Surrogate-model predictions

At the ML-estimated r2SCAN+rVV10 level, the orthorhombic LaRh(010)/tetragonal TiSb2(101) interface shows a work of separation of 1.64 J/m².
At the ML-estimated r2SCAN+rVV10 level, the cubic CaF2(111)/cubic Li3Sb(100) interface shows a work of separation of 0.65 J/m².
According to ML-estimated r2SCAN+rVV10, the monoclinic PrCuS2(001)/tetragonal ZrO2(101) interface has a work of separation of 0.92 J/m².
According to ML-estimated r2SCAN+rVV10, the orthorhombic NiGe(101)/tetragonal MoB(001) interface has a work of separation of 3.56 J/m².
At the ML-estimated r2SCAN+rVV10 level, the hexagonal NbAu2(10-11)/cubic RbCl(110) interface (remark: this method failed a lab check: work of separation) shows a work of separation of 0.68 J/m².
At the ML-estimated r2SCAN+rVV10 level, Ti(0001) on top of B-ended NbB2(0001) (aluminium diboride type) (remark: this method has passed no lab check, and failed one on pairs that react) shows a work of separation of 7.16 J/m².
At the ML-estimated r2SCAN+rVV10 level, the rhombohedral NaYS2(10-14)/cubic SrTiO3(110) interface shows a work of separation of 0.88 J/m².
At the ML-estimated r2SCAN+rVV10 level, the tetragonal Gd2BiO2(103)/cubic NdCd(110) interface shows a work of separation of 1.53 J/m².
At the ML-estimated r2SCAN+rVV10 level, the rhombohedral Ti8C5(0001)/trigonal SrSb2O6(11-20) interface (remark: this method failed a lab check: work of separation) shows a work of separation of 5.2 J/m².
At the ML-estimated r2SCAN+rVV10 level, the hexagonal Er(0001)/cubic YbPd(111) interface shows a work of separation of 2.81 J/m².
At the ML-estimated r2SCAN+rVV10 level, Pm-3m YB6(110) on C2/m Pt3Si(10-1) shows a work of separation of 3.26 J/m².
According to ML-estimated r2SCAN+rVV10, the cubic V(110)/tetragonal CuInSe2(110) interface (remark: this method failed a lab check: work of separation) has a work of separation of 2.74 J/m².